AlₓGa₁₋ₓN (x = 0.3125)/InₓAl₁₋ₓN (x = 0.25) interface, (0001) orientation, at the in-plane lattice constant of GaN
functional: ML-HSE06 with spin–orbit coupling
remark: this method failed a lab check
valence band offset (Al₀.₃₁₂₅Ga₀.₆₈₇₅N relative to In₀.₂₅Al₀.₇₅N): -0.05 eV

crystalline NbC on top of amorphous HfO₂
functional: ML-r²SCAN
remark: a learned potential made the glass
unrelaxed work of adhesion: 1.63 J m⁻²

CoAl₃O₆ in R3, No. 146
functional: ML-r2SCAN+U+rVV10
shear modulus: 169 GPa

GaBiTe₃ in C2/m, No. 12
functional: ML-r2SCAN+rVV10
electron effective mass: 0.265 m0